Estimates for ideal, clean interfaces

With estimated r²SCAN+rVV10, we obtain for R-3m LaSb5O12(10-14) on Ama2 Sr2SnS4(010) an ideal work of separation (W_sep) of 0.88 J/m².